Task: estimate the ML-r²SCAN result for tetragonal PtIrCr₆Ra₂N₇ (#139).
Answer: resistivity at 300 K 51 μΩ cm

Task: estimate the ML-r²SCAN result for Y3ScC3 (Cmcm).
Answer: resistivity at 300 K 96 μΩ cm

Task: estimate the ML-r²SCAN result for orthorhombic Hf₃Re₃Si₆Pt₃C₂ (#38).
Answer: resistivity at 300 K 89 μΩ cm

Q: What does ML-r²SCAN give for Y2TiN2 (I4/mmm)?
A: The resistivity at 300 K is 37 μΩ cm.

Q: What does ML-PBEsol + SOC give for rhombohedral Tl₂W₃N₂ (#166)?
A: The resistivity at 300 K is 37 μΩ cm.

Task: estimate the ML-r²SCAN result for cubic Ni₁₅Ge₄ (#220).
Answer: resistivity at 300 K 48 μΩ cm

Task: estimate the ML-PBEsol result for orthorhombic Co₃V₄La₂Sb₄N₂ (#36).
Answer: resistivity at 300 K 174 μΩ cm

Q: What does ML-PBEsol give for monoclinic CaAs₂ (#11)?
A: The resistivity at 300 K is 100 μΩ cm.

Task: estimate the ML-r²SCAN result for monoclinic AuBa₆N₃ (#11).
Answer: resistivity at 300 K 168 μΩ cm

Task: estimate the ML-r²SCAN result for hexagonal Pt₃Te₄ (#176).
Answer: resistivity at 300 K 46 μΩ cm

Q: What does ML-r²SCAN give for monoclinic Ti₂MgSe₄ (#12)?
A: The resistivity at 300 K is 118 μΩ cm.

Q: What does ML-PBEsol give for tetragonal Ni₆ZrTb (#123)?
A: The resistivity at 300 K is 13 μΩ cm.

Q: What does ML-PBEsol give for rhombohedral In₃Se₄ (#166)?
A: The resistivity at 300 K is 63 μΩ cm.

Q: What does ML-r²SCAN give for LuAl4 (I4/m)?
A: The resistivity at 300 K is 11 μΩ cm.

Q: What does ML-r²SCAN give for V2InFeO6 (C2)?
A: The resistivity at 300 K is 88 μΩ cm.

Q: What does ML-PBEsol + SOC give for tetragonal Al₆AuAg (#123)?
A: The resistivity at 300 K is 9 μΩ cm.

Q: What does ML-r²SCAN give for hexagonal IrTa₄C₃ (#194)?
A: The resistivity at 300 K is 46 μΩ cm.

Task: estimate the ML-r²SCAN result for TaAgAu2 (P4/mmm).
Answer: resistivity at 300 K 11 μΩ cm

Task: estimate the ML-r²SCAN result for cubic Sc₆Te₂N (#225).
Answer: resistivity at 300 K 104 μΩ cm

Task: estimate the ML-r²SCAN result for La3Gd3ZnGa7Pt7 (Im-3).
Answer: resistivity at 300 K 78 μΩ cm

Task: estimate the ML-PBEsol result for MnB2 (R-3m).
Answer: resistivity at 300 K 23 μΩ cm

Q: What does ML-r²SCAN give for monoclinic Co₂Y₃La (#12)?
A: The resistivity at 300 K is 134 μΩ cm.

Q: What does ML-PBEsol + SOC give for tetragonal Co₁₀Fe₁₀Y₇Si₂B₁₄ (#119)?
A: The resistivity at 300 K is 75 μΩ cm.

Q: What does ML-r²SCAN give for ScMg2 (R3m)?
A: The resistivity at 300 K is 24 μΩ cm.